Wherever a method is named below, the value is a machine-learned estimate of what it would give, not a calculation or measurement. Some random noise has been added.

We consider the Ni interstitial with Cd occupying one Si site as its nearest neighbour in silicon (remark: all defects neutral), for which the surrogate HSE06 binding energy is about 1.7 eV.
According to surrogate HSE06, the interstitial binding energy (relative to the existing neutral cluster and a distant neutral interstitial, positive if bound) for a vacant site bordered by two Bi in substitutional positions in silicon after capturing interstitial H equals 2.5 eV.
At the surrogate r2SCAN level, the segregation energy per dopant atom for an interface between Pb and Si(001) containing an extra O atom between lattice sites (remark: an idealized interface) is -1.1 eV.
Based on surrogate r2SCAN+rVV10, the relaxed separation energy per unit area for the In(101)-on-YAlO3(100) (orthorhombic perovskite structure) interface carrying H at a coverage of 1/4 ML (remark: this method failed a lab check: a work of adhesion's change between two substrates) is estimated at 0.6 J/m².
Result for the Ge-on-Si substitution sitting between the Ru (hcp) film and the Si(110) surface (remark: an idealized interface), surrogate r2SCAN level, energy of segregation (dopant at the optimal interface site minus dopant in the semiconductor): about 0.22 eV.
For a system consisting of the RuAl(110)/β-YF3-type YF3(001) junction incorporating O at an areal density of 5.7 nm^-2 (remark: not checked against measurements), the surrogate r2SCAN relaxed interfacial work of separation is 0.9 J/m2.
The surrogate r2SCAN value of the dopant segregation energy (positive if the dopant prefers the semiconductor interior to every interface site) for an interface between Mo2B and Ge(111) containing B on the Ge sublattice (remark: an idealized interface) is about -1.2 eV.
For one W atom in an interstitial position at the SiGe(001) face beneath a layer of amorphous La0.6Sc0.4O1.5 (remark: an idealized interface; a learned potential made the glass), the interface segregation energy (referenced to the dopant inside the semiconductor, negative if the best interface site attracts it) at the surrogate r2SCAN level of theory is -0.4 eV.
The surrogate HSE06 prediction for the pair dissociation energy (energy needed to split the neutral pair into isolated neutral defects) of an interstitial Nb atom and Be on the Si sublattice on neighbouring sites in Si is 2.3 eV.
The surrogate r2SCAN functional places the work of separation (relaxed, with the impurity staying on whichever surface gives the lower energy) for B-ended aluminium diboride-type TiB2(0001) coated with Na(110), with Al at a coverage of 1.50 ML at the boundary (remark: not checked against measurements) at 1.0 J/m².
